## amorphous SiO2/HfO2 with a mixed-oxide dipole layer (75% Al, 25% Ge)
ML-r2SCAN results
remark: a learned potential made the glass; this method failed a lab check; the HfO2 is largely crystalline
threshold voltage shift: 0.176 V

## TaAuZn (P4/nmm), (112) surface
ML-r2SCAN results
E_vac − EF: 4.42 eV

## O-terminated diamond(100)–Rh2Sb interface
ML-r²SCAN with HSE06 band edges results
remark: this method failed a lab check
Schottky barrier Φn: 2.83 eV

## C8H8O2Se (P-1)
ML-r²SCAN+rVV10 results
bulk modulus B0: 12.1 GPa

## amorphous Si0.9Ca0.1O1.9 on top of GaN
ML-r²SCAN with hybrid band edges results
remark: a learned potential made the glass; this method failed a lab check
electron barrier height: 3.78 eV

## Pu3Pd2B2O3 (I4/mmm)
ML-r2SCAN results
remark: without LO-TO splitting
highest Γ-point phonon frequency: 914 cm^-1

## GaSb(100)–TaB interface
ML-r2SCAN results
interface energy per unit area: 1.98 J m-2

## Zn4Rh8Sc3Li (#221)
ML-r2SCAN results
predicted E_gap: 0.00 eV